# Values estimated by a neural network for possibly hypothetical materials (not first-principles results)

Calculations on SrSeO₄ in F-43m with ML-HSE06 hybrid DFT yield an estimated band gap of 5.61 eV.

Calculations on C2/m BaBiO3(111) on I4/mmm Rb2HgO2(001) with ML-r2SCAN+rVV10 (remark: this method failed a lab check) yield a work of separation of 0.44 J/m².

Calculations on the (001) surface of MgZr2Na in P4/mmm with ML-r2SCAN meta-GGA yield a surface energy of 0.39 J/m².

With ML-r2SCAN with HSE06 band edges, we obtain for the interface between CaSi₂ and AlAs(001) (remark: this method failed a lab check) an electron barrier of 0.66 eV.

Calculations on FeB4 on InAlAs2(001) with ML-r2SCAN meta-GGA yield an interface energy of 1.88 J/m².

With ML-r2SCAN meta-GGA, we obtain for Rh4ZnAl3 in I4/mmm a formation energy of -1.04 eV per atom.

Calculations on K₂ZnSnSe₄ in P4/nbm with ML-r2SCAN and HSE06 yield an electronic permittivity of 5.01.

Calculations on glassy GaAlOxNy (Ga:Al = 82:18, O:N = 82:18) with ML-r2SCAN meta-GGA (remark: a learned potential made the glass) yield an estimated gap with tail states of 2.66 eV.

Calculations on CrP2 on Si(111), with segregated Sc with ML-r2SCAN meta-GGA yield an interface energy of 0.52 J/m².

Calculations on paired Lu-on-Ti and Ti-on-Lu antisites in LuMgTiH₇ in P2₁/c (charge: 0) with ML-r2SCAN+rVV10 yield an energy to exchange two nearby atoms of 1.72 eV.

With ML-r2SCAN+rVV10 with HSE06 band edges, we obtain for cubic NaBr(100) on a rhombohedral CuFeO₂(01-12) substrate a valence offset (film less substrate) of -1.65 eV.

With ML-HSE06 hybrid DFT, we obtain for LiBi₂CS₅ in C2/m an estimated band gap of 1.64 eV.

With ML-r2SCAN meta-GGA, we obtain for In₂ScAl in P2₁/m a formation energy of -0.33 eV per atom.

With an ML model of a learned potential, we obtain for glassy Sb₈Se₇₈Si₁₄ a density of 3.93 g/cm³.

With ML-r2SCAN+rVV10, we obtain for monolayer ZrSe3 on Ag(110) a unrelaxed work of separation of 1.18 J/m².

With ML-r2SCAN+rVV10, we obtain for AuInO₂ in R-3m a shear modulus of 35.9 GPa.

Calculations on glassy Si₀.₅₉B₀.₃₃P₀.₀₈O₁.₈₇₅ with ML-r2SCAN with HSE06's shift (remark: a learned potential made the glass; this method failed a lab check) yield an estimated Tauc gap of 8.11 eV.

With ML-r2SCAN meta-GGA, we obtain for Ba₇Sc₂B₆Au₂O₂₀ in I-42m an electronic permittivity of 3.73.

Calculations on AgS2 in Pa-3 with ML-r2SCAN meta-GGA (remark: without LO-TO splitting) yield a highest zone-center phonon frequency of 511 cm⁻¹.

With ML-DD-r2SCANH with spin-orbit coupling, we obtain for Ca₄Sr₅B₆N₁₂ in P-43m an estimated band gap of 4.15 eV.

With ML-r2SCAN+rVV10, we obtain for Rb₂LiIrCl₆ in P-3m1 a mean electron effective mass of 1.41 electron masses.

With ML-r2SCAN meta-GGA, we obtain for amorphous Si77Al21Ti2 oxynitride with 5% N (remark: a learned potential made the glass) an estimated gap with tail states of 3.36 eV.

Calculations on CaScZn₄ in F-43m with ML-r2SCAN meta-GGA yield an estimated band gap of 0.00 eV.

With ML-HSE06+SOC, we obtain for ZnS0.1875Se0.4375Te0.375/In0.8125Al0.1875As0.9375Sb0.0625 on GaAs(001) (remark: this method failed a lab check) an electron barrier from the first layer into the second of -0.66 eV.

Calculations on TiSnWO₇ in C2 with ML-r2SCAN meta-GGA yield an estimated band gap of 2.46 eV.

With ML-r2SCAN meta-GGA, we obtain for Pt and Cu on each other's sites in Cu3Pt in Pm-3m (charge: 0) an energy to exchange two nearby atoms of 0.66 eV.

Calculations on Na₂₄Er₇LuBr₄₈ in P-1 with ML-HSE06 hybrid DFT (remark: 4f levels left out) yield an estimated band gap of 5.44 eV.

Calculations on glassy Si₀.₈₁P₀.₁₅Al₀.₀₄O₂.₀₅₅ with ML-r2SCAN meta-GGA (remark: a learned potential made the glass) yield a static dielectric constant of 3.96.

With ML-r2SCAN+U, we obtain for K₂FeNpO₆ in Fm-3m (at 300 K) an isotopically pure lattice thermal conductivity of 5.8 W/(m K).

Calculations on FeTa₃Cu₄ in C2/m with ML-r2SCAN meta-GGA yield a plasma frequency of 3.56 eV.

With ML-r2SCAN+rVV10, we obtain for LaGd2Bi3S9 in Cc an estimated band gap of 1.87 eV.

With ML-r2SCAN+rVV10, we obtain for IrOsTaTeSe₂ in P2₁ a bulk modulus of 138 GPa.